Estimated by a model fitted to DFT

NiMnSb(100) (F-43m) with a Th(111) (Fm-3m) overlayer was studied in ML-r²SCAN+rVV10, where its work of separation W<sub>sep</sub> equals 3.15 J/m^2.
Within ML-r²SCAN+rVV10, TaB(111) (Cmcm) with a Ta<sub>2</sub>N(11-2-1) (P-31m) overlayer is found to have a work of separation W<sub>sep</sub> of 4.45 J/m^2.